Machine-learning estimates, not calculations

[ML-estimated HSE06] 3C-SiC, Sn(C) diffusing via V(C), q = -2: migration barrier = 5.31 eV